1. Li4K3AgF8 (No. 166): ML-r²SCAN + spin-orbit coupling valence-band spin splitting 0.0 meV
2. Sn4O(PO4)2 (P-1): ML-r²SCAN + spin-orbit coupling valence-band spin splitting 0.0 meV